Estimated by a model fitted to DFT

[surrogate HSE06] c-Si, Na at an interstitial site as a nearest neighbour of an interstitial Li atom: energy gain upon Li_i(+1) + Na_i(+1) + 2 e⁻ → Li_i–Na_i(0) = 0 eV
[ML-estimated HSE06] zinc-blende ZnSe, As_Se-Li_i complex: neutral complex dissociation energy = 2.57 eV